Machine-learning estimates, not calculations

estimated r2SCAN+rVV10 gives P6<sub>3</sub>/mmc Hf<sub>3</sub>Al<sub>3</sub>C<sub>5</sub>(0001) deposited on P6<sub>3</sub>/m praseodymium bromide (10-10) (remark: this method failed a lab check: work of separation) a work of separation of 0.7 J/m².
estimated r2SCAN+rVV10 gives I4/mmm TiGa<sub>3</sub>(001) deposited on P-31m ditantalum nitride (0001) a work of separation of 4.6 J/m².
estimated r2SCAN+rVV10 predicts that I4/mmm molybdenum disilicide (001) deposited on Cmcm Nb<sub>2</sub>B<sub>3</sub>(111) has a work of separation of 3.5 J/m².
estimated r2SCAN+rVV10 gives Im-3m lithium(100) deposited on Pm-3n trichromium silicide (100) a work of separation of 2.1 J/m².
estimated r2SCAN+rVV10 predicts that Pm-3m HfIr<sub>3</sub>(111) deposited on P4/mmm MnIr(112) has a work of separation of 4.6 J/m².
estimated r2SCAN+rVV10 gives Im-3m iron(110) deposited on Fm-3m thorium(111) a work of separation of 3.8 J/m².
estimated r2SCAN+rVV10 predicts that I4/mcm dimolybdenum boride (211) deposited on P4/mbm rubidium tetrafluoroaluminate (100) (remark: this method failed a lab check: work of separation) has a work of separation of 0.6 J/m².
estimated r2SCAN+rVV10 gives Cmcm nickel monoboride (111) deposited on Fm-3m calcium telluride (100) (remark: this method failed a lab check: work of separation) a work of separation of 0.8 J/m².